Task: estimate the ML-r2SCAN+rVV10 with HSE06 band edges result for KGa3 (110) (I-4m2) deposited on TeO2 (100) (P41212).
Answer: Ec(KGa3) - Ec(TeO2) -0.93 eV

Task: estimate the ML-r2SCAN shifted to the HSE06 gap result for triclinic AlGa7Sb4As4 [P1, No. 1].
Answer: direct absorption onset at α = 10 μm⁻¹ 2.27 eV

Task: estimate the ML-DFT-r2SCAN result for Ba4NiSn3 [I4/mcm].
Answer: Weiss temperature θW 10 K

Q: What does ML-DFT-r2SCAN give for CuTe3Sc12 [P4/mmm]?
A: The minimum principal-axis bare plasma energy ħω_p,min is 1.71 eV.